These calculated values have been blurred a little, so none is exact

Compound, Space group, System, Theory, Remark, Result
ZrN, Fm-3m, "helium interstitial migration, rock-salt", approximate r2SCAN, -, migration barrier (in all three dimensions) 0.92 eV
SiO2, P3221, "fluorine interstitial migration, α-quartz, -1 charge state", approximate r2SCAN, -, migration barrier (along [0 0 1]) 0.01 eV
GaAs, -, "chlorine interstitial migration, +1 charge state", approximate HSE06, -, migration barrier (in all three dimensions) 1.07 eV
Si3N4, P63/m, "Br migration by the interstitial mechanism, β-phase, charge -1", approximate HSE06, -, migration barrier (along [0 0 1]) 0.32 eV
TaN, P-6m2, "tantalum-vacancy-assisted migration of tantalum-site tungsten, WC-type", approximate r2SCAN, -, migration barrier (along [0 0 1]) 4.04 eV
ZrSiO4, I41/amd, "Sn migration by the interstitial mechanism, zircon-type, charge +4", approximate r2SCAN, "In r2SCAN a form with the displaced host atom further from the guest, or the host further rearranged, lies up to 0.6 eV below the lowest compact form", migration barrier (along [0 0 1]) 0.78 eV
YOF, R-3m, "ruthenium interstitial migration, rhombohedral, +1 charge state, unpaired electrons: 1", approximate r2SCAN, "The lowest form's or the saddle's largest moves, in the smaller cell and then in HSE06, add up to over 0.8 Å, so HSE06's value is less sure", migration barrier (within the (0 0 1) plane) 2.84 eV
InP, F-43m, "H migration by the interstitial mechanism, zinc-blende, charge +1", approximate HSE06, -, migration barrier (in all three dimensions) 0.79 eV
CaF2, Fm-3m, "silicon interstitial migration, fluorite-type, neutral", approximate HSE06, -, migration barrier (in all three dimensions) 0.01 eV
HfO2, Pca21, "sulfur interstitial migration, polar orthorhombic, -2 charge state", approximate r2SCAN, -, migration barrier (along [0 0 1]) 1.07 eV
HfZrO4, Pc, "He migration by the interstitial mechanism, ordered ferroelectric, charge 0", approximate r2SCAN, -, migration barrier (within the (0 1 0) plane) 1.34 eV
BN, P63/mmc, "Ta migration by the interstitial mechanism, hexagonal, charge +2, unpaired electrons: 3", approximate HSE06, -, migration barrier (within the (0 0 1) plane) 1.16 eV
SrTiO3, I4/mcm, "Sn migration by the interstitial mechanism, tetragonal, charge +4", approximate r2SCAN, -, migration barrier (in all three dimensions) 1.6 eV
SiC, P63mc, "gold interstitial migration, 4H, +1 charge state", approximate HSE06, -, migration barrier (within the (0 0 1) plane) 0.42 eV